triclinic Rb$_6$In$_2$O$_7$ (rubidium indium oxide) in P$\bar{1}$ by ML-r2SCAN meta-GGA → electron band mass 0.52 m_0
tetragonal K$_2$PdH$_4$ (potassium palladium hydride) in I4/mmm by ML-r²SCAN+rVV10 → electron band mass 0.73 m_0
monoclinic CsCr$_2$Cl$_7$ (cesium chromium chloride) in Pm by ML-r²SCAN+U+rVV10 → electron band mass 7.2 m_0
orthorhombic RbAc$_2$AgS$_4$ (rubidium actinium silver sulfide) in Cmcm by ML-r²SCAN+rVV10 → electron band mass 0.73 m_0
trigonal Ba$_6$N$_3$H$_2$F in P$\bar{3}$m1 by ML-r²SCAN+rVV10 → electron band mass 0.79 m_0
HoHS in P-6m2 by ML-r2SCAN meta-GGA → electron band mass 0.33 m_0
Ba3PtO4 in P1 by ML-r2SCAN meta-GGA → electron band mass 1.31 m_0
rhombohedral LiAl$_{11}$O$_{17}$ (lithium aluminum oxide) in R3m by ML-r2SCAN meta-GGA → electron band mass 0.45 m_0